Machine-learning estimates, not calculations

At the estimated HSE06 level, one Ta atom in place of a host In atom with the F_i defect as its nearest neighbour in CuAu-I ordered InGaAs2 in P-4m2 (an ordered alloy) (remark: shallow levels aren't counted) shows a transition level above valence band (+1/0) of 0.63 eV. At the ML-r2SCAN level, As(i), q = -1 in SiC in F-43m (3C) shows a migration barrier of 1.89 eV. At the estimated HSE06 level, the Cd_Hf-P_O complex in HfZrO4 in Pc (an ordered alloy) shows a fixed-charge binding energy for Cd_Hf(-2) + P_O(+1) → Cd_Hf–P_O(-1) of 1.14 eV. According to estimated r2SCAN, C on the O site paired with a O vacancy [0] in ZrO2 in P42/nmc (tetragonal) has a migration barrier of 1.48 eV. According to surrogate HSE06, Ti substituting for Mo beside a Ca atom occupying a Mo site in 2H-MoS2 has a pair binding energy at total charge -3 of -0.5 eV. According to ML-estimated HSE06, the O-on-Si substitution as a nearest neighbour of Ca substituting for Si in alpha-quartz SiO2 in P3221 has a fixed-charge binding energy (q = +1) of 2.49 eV. At the ML-HSE06 level, the +2 state of Ti interstitial in InGaZnO4 (ordered crystalline) shows a migration energy of 1.11 eV. According to ML-predicted HSE06, the Cd-on-Si substitution adjacent to Fe at a site normally held by Si in β-Si3N4 in P63/m has a pair binding energy at total charge 0 of 0.82 eV.